Approximate values from a learned model.

Bi2PdCr2 in Imm2, No. 44 by ML-r²SCAN+rVV10 => estimated bandgap 0.00 eV
CdS (100) [F-43m]/Sr2PCl (10-14) [R-3m] junction by ML-r²SCAN+rVV10 (remark: this method failed a lab check) => work of separation 1.06 J m-2
RbSmO2 (0001) [R-3m]/Ag2MoO4 (110) [Fd-3m] heterointerface by ML-r²SCAN+rVV10 with HSE06 band edges (remark: 4f levels left out) => hole barrier from RbSmO2 into Ag2MoO4 1.41 eV
Si0.6Mg0.4O1.16N0.29/SiGe3 insulator-semiconductor interface by ML-r²SCAN with hybrid band edges (remark: a learned potential made the glass; this method failed a lab check) => electron tunneling barrier 2.94 eV
InBi3Se6 in Cmc21, No. 36 by ML-DFT-HSE06 => estimated bandgap 1.40 eV
Au3Sn7Cr3Na4Se6S12 in P-1, No. 2 by ML-r²SCAN and PBEsol+U => static dielectric constant 25.7
amorphous Hf14.7La10.8Ta10.4O48.7N15.4 by ML-r²SCAN+rVV10 (remark: a learned potential made the glass) => ρ 8.32 g/cm3
(100) Pu2GeS4 surface in Pnma, No. 62, from the bulk band edges by ML-DFT-r2SCAN => ionization energy 4.70 eV
Ba3Pt on amorphous ZrO2 by ML-DFT-r2SCAN (remark: a learned potential made the glass; this method failed a lab check) => effective work function 3.53 eV
Hf2N2S in Immm, No. 71 by ML-DFT-r2SCAN => hole mass 0.63 m_0
single-layer h-BN/TiN (100) by ML-r²SCAN+rVV10 => work of adhesion W_adh for rigid separation 0.41 J m-2
Zn2Ba3 in Cmmm, No. 65 by ML-DFT-r2SCAN => bulk modulus K 15.2 GPa
MnO2 in R-3m, No. 166 by ML-r²SCAN+U+rVV10 (remark: without LO-TO splitting) => ω_max(Γ) 671 cm⁻¹
interface of AlN with In0.0625Al0.375Ga0.5625N, strained to Al0.3125Ga0.6875N (0001) by ML-HSE06 + spin-orbit coupling (remark: this method failed a lab check) => hole barrier from AlN into In0.0625Al0.375Ga0.5625N -0.43 eV
CdPu2Na4O10 in P21/c, No. 14 by ML-DFT-r2SCAN => static dielectric constant 13.9
ThCo2PrInSrO8 in P4mm, No. 99 by ML-r²SCAN+U => bulk modulus K 144 GPa